# Estimates from a network trained on simulations for known or invented materials

Formula, Case, Theory, Result
nickel orthosilicate olivine, "migration of the Ni interstitial, ion charge: 2, path: the easiest", ML-HSE06 on a learned potential's paths, migration barrier 0.91 eV
yttrium zirconate pyrochlore, (111) slab, an ML model of the study of adsorption in HSE06 (starting from r2SCAN's structures), HSE06 adsorption energy of CO -0.86 eV